Machine-learning estimates, not calculations

Compound; Space group; Case; Functional; Remark; Result
diamond cubic Si; -; C on Si's site next to interstitial Si; ML-predicted HSE06; -; binding energy at E_F = mid-gap 1.22 eV
MgO; Fm-3m; Na_Mg–V_Mg complex with charge -3, rock-salt; ML-r2SCAN; -; activation energy for migration 1.98 eV
HfO2; Pca21; N at a site normally held by O paired with Be occupying one Hf site at nearest-neighbour distance; estimated HSE06; shallow levels aren't counted; transition level below conduction band (0/-1) 3.4 eV
ZnSe; F-43m; migration of interstitial cobalt, zinc-blende, charge +1; ML-estimated r2SCAN; -; activation energy for migration 0.43 eV
β-Ga2O3; -; substitutional Te on the O site as a nearest neighbour of the Fe-on-Ga substitution; estimated HSE06; -; binding energy (positive if they attract) (between neutral defects) 0.18 eV
bixbyite Y2O3; -; Ag at a site normally held by Y adjacent to interstitial F; ML-predicted HSE06; shallow levels aren't counted; transition level above valence band (-1/-2) 2.15 eV
diamond-cubic Ge; Fd-3m; interstitial Co as a nearest neighbour of the In-on-Ge substitution; estimated HSE06; -; binding energy, neutral complex from neutral partners 1.13 eV
anatase TiO2; -; As replacing an O atom beside Ag replacing a Ti atom; surrogate HSE06; shallow levels aren't counted; ε(-3/-4) referenced to the valence band edge 2.93 eV
InGaZnO4; P2/m; single Si atom replacing In directly beside Sb at a site normally held by Zn, an ordered alloy; ML-HSE06; -; complex binding energy with E_F at the conduction band's bottom -0.03 eV
wurtzite ZnO; -; In atom at an interstitial site [+1]; estimated r2SCAN; -; migration barrier 0.9 eV
tetragonal ZrO2; -; Ga interstitial, q = +1; estimated HSE06; -; migration energy 1.56 eV
zinc-blende ZnS; F-43m; Sb on Zn's site next to Si on Zn's site; estimated HSE06; -; binding energy, neutral complex from neutral partners 0.61 eV
C; Fd-3m; B on C's site next to interstitial vanadium (V, which isn't a vacancy); ML-predicted HSE06; shallow levels aren't counted; trap level Et − Ev (+/0) 3.24 eV
alpha-Al2O3; R-3c; single Cu interstitial and Cu at an interstitial site side by side; estimated HSE06; -; binding energy of the +4 complex -1 eV
2H-MoS2; P63/mmc; nearest-neighbor pair of an extra, interstitial fluorine atom and rhenium on the molybdenum site; surrogate HSE06; -; pair binding energy for a Fermi level at mid-gap 0.35 eV
alpha-quartz SiO2; P3221; Hf on the Si site paired with a Fe interstitial; ML-estimated HSE06; -; E_B (neutral) 0.47 eV
wurtzite GaN; P63mc; 1NN complex of the Ni interstitial with one C atom in place of a host N atom; ML-HSE06; shallow levels aren't counted; transition level above valence band (0/-1) 2.54 eV
4H-SiC; -; nearest-neighbour configuration of a single Mg atom replacing C and the Nb_C substitutional defect; ML-predicted HSE06; shallow levels aren't counted; ε(+2/+1) referenced to the valence band edge 0.63 eV
CuAu-I ordered InGaAs2; P-4m2; C atom occupying a Ga site next to a Fe_i interstitial, an ordered alloy; ML-predicted HSE06; shallow levels aren't counted; +2/+1 level, VBM-referenced 0.3 eV
α-SnO; P4/nmm; Ga on O's site next to interstitial Li; estimated HSE06; -; pair binding energy at total charge 0 0.6 eV
Cu2O; Pn-3m; Sr at a site normally held by Cu and the Fe interstitial on neighbouring sites; surrogate HSE06; -; binding energy of the complex formed via Sr_Cu(+1) + Fe_i(0) → Sr_Cu–Fe_i(+1) 0.28 eV
zinc-blende InP; F-43m; P at a site normally held by In immediately neighbouring one K atom in an interstitial position; surrogate HSE06; shallow levels aren't counted; transition level for +2/+1 relative to the VBM 0.53 eV
TaC; -; Ba_Ta with a neighbouring V_Ta, rock-salt; estimated r2SCAN; -; diffusion barrier 4.86 eV
HfSiO4; -; Al atom at an interstitial site with charge -1, zircon-type; ML-estimated r2SCAN; -; long-range migration barrier 1.07 eV